Learned estimates of DFT results (not calculations)

a-(Al₂O₃)₀.₅₃₈(GeO₂)₀.₄₁₅(CaO)₀.₀₄₆ | ML-r2SCAN with HSE06's shift (remark: a learned potential made the glass; this method failed a lab check) | predicted Tauc-plot optical bandgap 4.74 eV
amorphous Ba₈₀Ge₆Sb₁₄ alloy (at.%) | ML-r2SCAN with HSE06's shift (remark: a learned potential made the glass; this method failed a lab check) | predicted Tauc-plot optical bandgap 1.81 eV
amorphous Zr61Mo39 oxide | ML-r2SCAN with HSE06's shift (remark: a learned potential made the glass; this method failed a lab check) | predicted Tauc-plot optical bandgap 4.00 eV
amorphous Zn6Hf12S6Se76 | ML-r2SCAN with HSE06's shift (remark: a learned potential made the glass; this method failed a lab check) | predicted Tauc-plot optical bandgap 1.54 eV
a-(Al₂O₃)₀.₆₇₈(HfO₂)₀.₁₃₉(ZrO₂)₀.₁₂₂(Y₂O₃)₀.₀₆₁ | ML-r2SCAN with HSE06's shift (remark: a learned potential made the glass; this method failed a lab check) | predicted Tauc-plot optical bandgap 5.77 eV
amorphous Mo73La27 oxide | ML-r2SCAN with HSE06's shift (remark: a learned potential made the glass; this method failed a lab check) | predicted Tauc-plot optical bandgap 4.17 eV
amorphous Ge12Ag8Te49S31 | ML-r2SCAN with HSE06's shift (remark: a learned potential made the glass; this method failed a lab check) | predicted Tauc-plot optical bandgap 0.60 eV
a-Si₂₈Te₂₉Se₄₃ (at.%) | ML-r2SCAN with HSE06's shift (remark: a learned potential made the glass; this method failed a lab check) | predicted Tauc-plot optical bandgap 1.55 eV
amorphous Al80As20 oxide | ML-r2SCAN with HSE06's shift (remark: a learned potential made the glass; this method failed a lab check) | predicted Tauc-plot optical bandgap 4.83 eV
a-Ge₄₈Si₁₃Se₃₉ (at.%) | ML-r2SCAN with HSE06's shift (remark: a learned potential made the glass; this method failed a lab check) | predicted Tauc-plot optical bandgap 0.79 eV
a-(SiO₂)₀.₆₅₉(P₂O₅)₀.₁₁₇(ZnO)₀.₂₂₃ | ML-r2SCAN with HSE06's shift (remark: a learned potential made the glass; this method failed a lab check) | predicted Tauc-plot optical bandgap 5.60 eV
a-Si₀.₉₇Zr₀.₀₃O₀.₉₇₉N₀.₆₈ | ML-r2SCAN with HSE06's shift (remark: a learned potential made the glass; this method failed a lab check) | predicted Tauc-plot optical bandgap 4.35 eV
a-(ZrO₂)₀.₉₂₂(Ta₂O₅)₀.₀₃₆(TiO₂)₀.₀₄₁ | ML-r2SCAN with HSE06's shift (remark: a learned potential made the glass; this method failed a lab check) | predicted Tauc-plot optical bandgap 4.77 eV
a-(PbO)₀.₈₁₇(Nb₂O₅)₀.₁₃₆(Sc₂O₃)₀.₀₄₇ | ML-r2SCAN with HSE06's shift (remark: a learned potential made the glass; this method failed a lab check) | predicted Tauc-plot optical bandgap 3.13 eV
a-(La₂O₃)₀.₃₆₁(HfO₂)₀.₄₀₈(ZrO₂)₀.₂₃₁ | ML-r2SCAN with HSE06's shift (remark: a learned potential made the glass; this method failed a lab check) | predicted Tauc-plot optical bandgap 5.29 eV
a-(SiO₂)₀.₇₈₁(BaO)₀.₁₇₇(B₂O₃)₀.₀₄₂ | ML-r2SCAN with HSE06's shift (remark: a learned potential made the glass; this method failed a lab check) | predicted Tauc-plot optical bandgap 6.55 eV